Estimates, from a fitted model

Columns: ML-estimated average volume per atom [Å³/atom]; ML-estimated energy of formation [eV/atom]
Pa3Cu3Sn2P6, 19.80 -0.77
UK2Th3Se6, 28.3 -1.8
Rb2Li4UO6, 14.54 -2.5
Pa5Pb3, 27.1 -0.24
Rb6Am2CoO7, 21.4 -2.1
Ag2Si2U3O16 (space group Pnma), 15.32 -2.6
K2USBr2O12, 16.53 -1.4
Cs2UTe2O10, 18.20 -2.0
Rb2NpPd3Se6, 26.5 -1.0
Rb2UO2Cl4·2H2O, 19.34 -1.9